Surrogate-model predictions

SrSn(111)/MoP(10-11) by ML-r²SCAN+rVV10 -> work per unit area to separate the interface into two free surfaces 1.92 J m⁻²
YGe(001)/AgBr(110) by ML-r²SCAN+rVV10 (remark: this method failed a lab check: work of separation) -> work per unit area to separate the interface into two free surfaces 1.5 J m⁻²
Pm-3m NbIr3(100) on P63/mmc Ti(0001) by ML-r²SCAN+rVV10 -> work per unit area to separate the interface into two free surfaces 6.55 J m⁻²
TiSi(110)/InGaAs2(100) [zincblende (110)] by ML-r²SCAN+rVV10 (remark: this method failed a lab check: work of separation) -> work per unit area to separate the interface into two free surfaces 1.45 J m⁻²
P6/mmm ThIr5(11-21) on Pnma Mg2SiO4(010) by ML-r²SCAN+rVV10 (remark: this method failed a lab check: work of separation) -> work per unit area to separate the interface into two free surfaces 1.95 J m⁻²
NbTe4(111)/MgAu(111) by ML-r²SCAN+rVV10 -> work per unit area to separate the interface into two free surfaces 1.29 J m⁻²
Pb(001) deposited on α-MoB-structured MoB(110) by ML-r²SCAN+rVV10 (remark: this method has passed no lab check, and failed one on pairs that react) -> reversible work per unit area to separate the interface into two free surfaces 1.63 J m⁻²
TiRu(110)/HgIn(01-12) by ML-r²SCAN+rVV10 -> work per unit area to separate the interface into two free surfaces 2.68 J m⁻²
ScPt(111)/Fe(110) by ML-r²SCAN+rVV10 -> work per unit area to separate the interface into two free surfaces 3.25 J m⁻²
P6/mmm TaB2(10-11) on P4/mmm CuAu(110) by ML-r²SCAN+rVV10 -> work per unit area to separate the interface into two free surfaces 2.67 J m⁻²
TiSe2(0001)/BaTiF6(11-20) by ML-r²SCAN+rVV10 (remark: this method failed a lab check: work of separation) -> work per unit area to separate the interface into two free surfaces 0.16 J m⁻²
P-6m2 MoP(10-11) on Pm-3m Cu3Au(110) by ML-r²SCAN+rVV10 -> work per unit area to separate the interface into two free surfaces 3.06 J m⁻²
WP2(010)/RuGe(100) by ML-r²SCAN+rVV10 (remark: this method failed a lab check: work of separation) -> work per unit area to separate the interface into two free surfaces 2.66 J m⁻²
bcc W(110)/MgAu(111) by ML-r²SCAN+rVV10 -> work per unit area to separate the interface into two free surfaces 3.09 J m⁻²
LiPb(11-20)/TbAs(100) by ML-r²SCAN+rVV10 -> work per unit area to separate the interface into two free surfaces 0.88 J m⁻²
BaBr2(100)/RbCaF3(100) by ML-r²SCAN+rVV10 -> work per unit area to separate the interface into two free surfaces 0.44 J m⁻²